{"compound": "Ho₂La₂Si₃", "space_group": "Pmm2, orthorhombic", "method": "ML-DFT (r2SCAN)", "Poisson ratio": 0.24}
{"compound": "PbCsIO₆", "space_group": "P6₃22, hexagonal", "method": "ML-r2SCAN shifted to the HSE06 gap", "direct absorption at 589 nm [per μm]": 0}
{"compound": "CuSb₂F₈", "space_group": "C2/m, monoclinic", "method": "ML-r2SCAN+rVV10", "log moment slope with log volume": 0.0}
{"compound": "Ca₂LiBS₄", "space_group": "Pmn2₁, orthorhombic", "method": "ML-DFT (r2SCAN)", "refractive index": 2.1}